# Neural-network predictions

formula  space group  method  result
intermetallic Al4PtGa  Cmmm, orthorhombic  ML-DFT-r2SCAN  plasma frequency 5.76 eV
ZrAl2Ge2  Cmcm  ML-DFT-r2SCAN  plasma frequency 4.55 eV
intermetallic Pd15Al4Ag  P4/mmm, tetragonal  ML-DFT-r2SCAN  plasma frequency 4.59 eV
Co4N  P4/m  ML-DFT-r2SCAN  plasma frequency 2.99 eV
intermetallic Ca5Ag  Pmma, orthorhombic  ML-DFT-r2SCAN  plasma frequency 3.14 eV
yttrium mercury platinum selenide Y8HgPtSe10  I4/mcm, tetragonal  ML-r2SCAN+rVV10  plasma frequency 1.54 eV
intermetallic Ca10Mn2Ga13Cu3  P-6m2, hexagonal  ML-DFT-r2SCAN  plasma frequency 2.62 eV
CaZn9Pd3  I4  ML-DFT-r2SCAN  plasma frequency 5.11 eV
Na6NiB3Rh2  Fmm2, orthorhombic  ML-r2SCAN+rVV10  plasma frequency 3.73 eV
intermetallic RhGa2Pt  Cmcm, orthorhombic  ML-DFT-r2SCAN  plasma frequency 5.15 eV
intermetallic Sc5ZrIr4  P4/mmm, tetragonal  ML-DFT-r2SCAN  plasma frequency 3.52 eV
ErNi6B2Ir6Rh9  R-3m, rhombohedral  ML-DFT-r2SCAN  plasma frequency 3.43 eV
intermetallic LaHo6Sc3Al8  Fmmm, orthorhombic  ML-DFT-r2SCAN  plasma frequency 2.34 eV
Y2AgSe  Cmcm  ML-DFT-r2SCAN  plasma frequency 3.16 eV
BaZnGaAl2  Imm2  ML-DFT-r2SCAN  plasma frequency 4.50 eV
titanium niobium oxide TiNb2O6  P4_2/mnm, tetragonal  ML-DFT-r2SCAN  plasma frequency 1.79 eV
titanium cobalt phosphide TiCo2P2  I4/mmm, tetragonal  ML-DFT-r2SCAN  plasma frequency 3.70 eV
yttrium scandium copper germanide Y3Sc5Cu3Ge6  Pm, monoclinic  ML-DFT-r2SCAN  plasma frequency 2.04 eV
ordered Mg3In0.5Al0.5  P4/mmm, tetragonal  ML-DFT-r2SCAN  plasma frequency 7.62 eV
intermetallic Ba2RhZnAl4  Amm2, orthorhombic  ML-DFT-r2SCAN  plasma frequency 3.52 eV
Pt3V2Mn6Ti2Zr3  P-4m2, tetragonal  ML-DFT-r2SCAN  plasma frequency 2.25 eV
LaGa7Mo5  Imm2  ML-DFT-r2SCAN  plasma frequency 2.57 eV
hafnium osmium boride HfOsB4  Pbam, orthorhombic  ML-DFT-r2SCAN  plasma frequency 3.61 eV
SrU3Ni5Sb12Pd15  Pm, monoclinic  ML-DFT-r2SCAN  plasma frequency 2.22 eV
calcium titanium indium antimonide CaTi5In4Sb3  Cmce, orthorhombic  ML-r2SCAN+rVV10  plasma frequency 1.89 eV
intermetallic Ir3InAl2  Pmmm, orthorhombic  ML-DFT-r2SCAN  plasma frequency 5.49 eV
intermetallic Y15Ga13Ag3Pt8  R3, rhombohedral  ML-DFT-r2SCAN  plasma frequency 2.23 eV
tantalum ruthenium boride TaRu4B3  Pmmm, orthorhombic  ML-DFT-r2SCAN  plasma frequency 4.42 eV
Ca3LaTi6Zn8O22  Pm  ML-r2SCAN+rVV10, from the Fermi surface  mean plasma frequency 1.19 eV
intermetallic YZrRh2  Amm2, orthorhombic  ML-DFT-r2SCAN  plasma frequency 4.01 eV
intermetallic ZnFe6Co9Sn2  P-3m1, trigonal  ML-DFT-r2SCAN  plasma frequency 5.25 eV
Sr2ScCu4Au3  P-4m2  ML-DFT-r2SCAN  plasma frequency 3.75 eV